HgAlSi5As3 (P1); ML-r2SCAN+rVV10 shifted to the HSE06 gap; refractive index at 589 nm 4.39
K2CeScSe4 (P2/m); ML-r2SCAN+rVV10 shifted to the HSE06 gap; refractive index at 589 nm 2.28
HoBiO4 (C2/c); ML-r2SCAN shifted to the HSE06 gap; refractive index at 589 nm 2.45
C12H14O7 (P2_1); ML-r2SCAN+rVV10 shifted to the HSE06 gap; refractive index at 589 nm 1.65